{"formula": "cubic AgMgAsS3", "sg": "P2_13, cubic", "case": "v_Ag", "xc": "ML-r²SCAN with HSE06 band edges", "remark": "further charges may be stable", "(0/-) charge transition level above the VBM [eV]": 0.55}
{"formula": "C18H20Li2Sb4O6S2", "sg": "P-1", "xc": "ML-r²SCAN+rVV10", "shear modulus [GPa]": 6.5}
{"formula": "tetragonal Rh4CuGa5", "sg": "P4/mmm, tetragonal", "xc": "ML-r²SCAN", "plasma frequency [eV]": 4.52}
{"formula": "Ia-3 In2O3(110) deposited on Cmc2_1 Cs2S3(010)", "xc": "ML-r²SCAN+rVV10", "remark": "this method failed a lab check", "work of separation [J m-2]": 0.77}
{"formula": "amorphous SiO2/HfO2 with an oxide layer of 50% B and 50% Sn", "xc": "ML-r²SCAN", "remark": "a learned potential made the glass; this method failed a lab check; the HfO2 is largely crystalline", "ΔVt [V]": -0.084}
{"formula": "film of Pd5B2 on O-terminated diamond(111)", "xc": "ML-r²SCAN with HSE06 band edges", "remark": "this method failed a lab check", "n-type Schottky barrier height [eV]": 3.35}
{"formula": "Fm-3m Na2S(111)/I-42d CuGaSe2(101) interface, lattice match 2", "xc": "ML-r²SCAN+rVV10 with HSE06 band edges", "hole barrier from the film into the substrate [eV]": -0.82}
{"formula": "crystalline Ti3ZrN4 on amorphous HfO2 with 7 O/nm² between them", "xc": "ML-r²SCAN", "remark": "a learned potential made the glass; this method failed a lab check", "Φ_m,eff [eV]": 5.02}
{"formula": "tetragonal CaInGaSe4", "sg": "I-4, tetragonal", "xc": "ML-HSE06", "predicted bandgap energy [eV]": 2.89}
{"formula": "Hf3Pt2Al4", "sg": "C2/m", "xc": "ML-r²SCAN", "mean linear CTE at 300 K [10⁻⁶/K]": 8.5}
{"formula": "orthorhombic Ca6Co(CN2)2N3", "sg": "P2_12_12, orthorhombic", "xc": "ML-r²SCAN", "electron effective mass m* [m₀]": 1.17}
{"formula": "rhombohedral K2Sr(SeO4)2", "sg": "R-3m, rhombohedral", "xc": "ML-r²SCAN", "shear modulus [GPa]": 22.1}